Learned estimates of DFT results for materials that may not exist (not simulated directly).

[ML-DFT (r2SCAN)] EuNi4As2 (P42/mnm), paired As-on-Eu and Eu-on-As antisites, charge: 0: energy to exchange two nearby atoms = 3.65 eV
[ML-DFT (r2SCAN)] SnAl2In (Pmma), In and Al on each other's sites, charge: 0: energy to exchange two nearby atoms = 0.07 eV